Calculated results with some random noise added

monoclinic HfO2 in P21/c, Sr on Hf's site next to W on Hf's site
functional: approximate hybrid DFT (HSE06)
remark: the host may rearrange around Sr_Hf–W_Hf(+2); the host may rearrange around Sr_Hf(0)
pairing energy (Sr_Hf^{0} + W_Hf^{2+} -> (Sr_Hf–W_Hf)^{2+}, positive = bound): 0.52 eV